Machine-learning estimates, not calculations

| Crystal | Functional | Remark | Result |
|---|---|---|---|
| tetragonal NbPd3 (112) on top of hexagonal Re (10-11) | ML-r2SCAN+rVV10 | - | work per unit area to separate the interface into two free surfaces 5.12 J m-2 |
| hexagonal Zr (0001) on top of trigonal ZrS2 (0001) | ML-r2SCAN+rVV10 | this method failed a lab check: work of separation | work per unit area to separate the interface into two free surfaces 2.37 J m-2 |
| Fm-3m Pd(110) on Pmn21 AgCd2GaS4(100) | ML-r2SCAN+rVV10 | this method failed a lab check: work of separation | work per unit area to separate the interface into two free surfaces 2.12 J m-2 |
| cubic YB12 (111) on top of cubic HfB12 (111) | ML-r2SCAN+rVV10 | - | work per unit area to separate the interface into two free surfaces 6.63 J m-2 |
| rhombohedral IrF3 (10-14) on top of ferroelectric orthorhombic HfO2 (110) | ML-r2SCAN+rVV10 | - | work per unit area to separate the interface into two free surfaces 3.15 J m-2 |
| Pm-3m RuAl(110) on Fd-3m MgIn2S4(100) | ML-r2SCAN+rVV10 | this method failed a lab check: work of separation | work per unit area to separate the interface into two free surfaces 1.73 J m-2 |
| Fm-3m Pt(111) on Pnna BiTaO4(010) | ML-r2SCAN+rVV10 | this method failed a lab check: work of separation | work per unit area to separate the interface into two free surfaces 0.77 J m-2 |
| cubic TlBr (110) on top of tetragonal Na2HgO2 (001) | ML-r2SCAN+rVV10 | - | work per unit area to separate the interface into two free surfaces 0.34 J m-2 |
| tetragonal SrGa4 (101) on top of tetragonal Bi2O2Se (101) | ML-r2SCAN+rVV10 | this method failed a lab check: work of separation | work per unit area to separate the interface into two free surfaces 1.02 J m-2 |
| C2/c Pd5B2(201) on R3c BiFeO3(11-20) | ML-r2SCAN+rVV10 | this method failed a lab check: work of separation | work per unit area to separate the interface into two free surfaces 1.79 J m-2 |
| tetragonal TiSb2 (112) on top of tetragonal YSi2 (001) | ML-r2SCAN+rVV10 | - | work per unit area to separate the interface into two free surfaces 1.45 J m-2 |
| Cu(001) on BaO(110) (rock salt structure) | ML-r2SCAN+rVV10 | this method failed a lab check: a work of adhesion's change between two substrates | reversible work per unit area to separate the interface into two free surfaces 1.1 J m-2 |
| cubic V3Sb (111) on top of cubic Ca (111) | ML-r2SCAN+rVV10 | - | work per unit area to separate the interface into two free surfaces 2.03 J m-2 |
| cubic NiAl (110) on top of cubic Li2S (110) | ML-r2SCAN+rVV10 | this method failed a lab check: work of separation | work per unit area to separate the interface into two free surfaces 0.88 J m-2 |
| tetragonal CoPt (001) on top of cubic Ge (110) | ML-r2SCAN+rVV10 | this method failed a lab check: work of separation | work per unit area to separate the interface into two free surfaces 3.53 J m-2 |
| cubic MgAg (100) on top of monoclinic ZrTe3 (001) | ML-r2SCAN+rVV10 | - | work per unit area to separate the interface into two free surfaces 1.09 J m-2 |
| P4/mmm CuAu(110) on P6/mmm CoSn(20-21) | ML-r2SCAN+rVV10 | - | work per unit area to separate the interface into two free surfaces 2.46 J m-2 |
| orthorhombic Cu3Sn (001) on top of orthorhombic BiInO3 (100) | ML-r2SCAN+rVV10 | this method failed a lab check: work of separation | work per unit area to separate the interface into two free surfaces 1.06 J m-2 |
| α-Ti3AlC2 (0001) on top of D03 LaMg3 (100) | ML-r2SCAN+rVV10 | - | work per unit area to separate the interface into two free surfaces 2.27 J m-2 |
| P4/mmm TiAl(001) on P-4m2 HgCdTe2(001) [zincblende (100)] | ML-r2SCAN+rVV10 | this method failed a lab check: work of separation | work per unit area to separate the interface into two free surfaces 2.8 J m-2 |
| cubic LaB6 (111) on top of orthorhombic CaTi2O4 (010) | ML-r2SCAN+rVV10 | - | work per unit area to separate the interface into two free surfaces 1.67 J m-2 |
| MoB (110) with a RuAl (110) overlayer | ML-r2SCAN+rVV10 | this method has passed no lab check, and failed one on pairs that react | reversible work per unit area to separate the interface into two free surfaces 4.1 J m-2 |
| cubic TaC (100) on top of TiSi2-type RuAl2 (111) | ML-r2SCAN+rVV10 | this method failed a lab check: work of separation | work per unit area to separate the interface into two free surfaces 1.95 J m-2 |
| C15 LuIr2 (110) on top of tetragonal CsAuCl3 (112) | ML-r2SCAN+rVV10 | this method failed a lab check: work of separation | work per unit area to separate the interface into two free surfaces 2.56 J m-2 |